Crystal & Theory & Remark & Dielectric constant κ (static) \\
\hline
amorphous indium-germanium-selenium (28 at.% In, 34 at.% Ge and 38 at.% Se) & ML-DFT (r2SCAN) & a learned potential made the glass & 26.3 \\
amorphous B$_{26.1}$Ba$_{17.4}$O$_{56.5}$ & ML-DFT (r2SCAN) & a learned potential made the glass & 9.6 \\
amorphous Ti$_{23.9}$Al$_{11.3}$O$_{64.8}$ & ML-DFT (r2SCAN) & a learned potential made the glass & 22.0 \\
amorphous B53La33Na14 oxide & ML-DFT (r2SCAN) & a learned potential made the glass & 11.8 \\
amorphous Si$_{26.6}$Al$_{10.3}$Y$_{2.8}$O$_{35.6}$N$_{24.7}$ & ML-DFT (r2SCAN) & a learned potential made the glass & 7.9 \\
amorphous Si43Zn17Se40 & ML-DFT (r2SCAN) & a learned potential made the glass & 10.9 \\
amorphous indium-sulfur (41 at.% In and 59 at.% S) & ML-DFT (r2SCAN) & a learned potential made the glass & 16.2 \\
amorphous Hf$_{27.5}$Ga$_{9.2}$O$_{52.6}$N$_{10.8}$ & ML-DFT (r2SCAN) & a learned potential made the glass & 19.1 \\
amorphous indium-germanium-tellurium-sulfur (18 at.% In, 22 at.% Ge, 52 at.% Te and 8 at.% S) & ML-DFT (r2SCAN) & a learned potential made the glass & 24.6 \\
amorphous germanium-antimony-selenium (37 at.% Ge, 28 at.% Sb and 35 at.% Se) & ML-DFT (r2SCAN) & a learned potential made the glass & 26.7 \\
amorphous magnesium-arsenic-tellurium-sulfur (61 at.% Mg, 11 at.% As, 22 at.% Te and 6 at.% S) & ML-DFT (r2SCAN) & a learned potential made the glass & 13.4 \\
amorphous Si38Ti38Ir24 oxide & ML-DFT (r2SCAN) & a learned potential made the glass & 10.8 \\
amorphous As15Ge13Sb4Al68 & ML-DFT (r2SCAN) & a learned potential made the glass & 15.5 \\
amorphous B$_{15.6}$Si$_{12.6}$Zn$_{5.2}$P$_{3.7}$O$_{63}$ & ML-DFT (r2SCAN) & a learned potential made the glass & 4.54 \\
amorphous Ta$_{16.3}$La$_{12.4}$Ti$_{3.9}$O$_{67.3}$ & ML-DFT (r2SCAN) & a learned potential made the glass & 21.2 \\
amorphous Si$_{34.2}$Zr$_{4.8}$B$_{1.2}$O$_{19.7}$N$_{40.1}$ & ML-DFT (r2SCAN) & a learned potential made the glass & 8.8 \\